Surrogate-model predictions

{"formula": "2H-WSe2", "sg": "P63/mmc", "case": "nearest-neighbour configuration of Cd occupying one W site and a single Ti atom replacing W", "xc": "ML-estimated HSE06", "neutral binding energy [eV]": 0.51}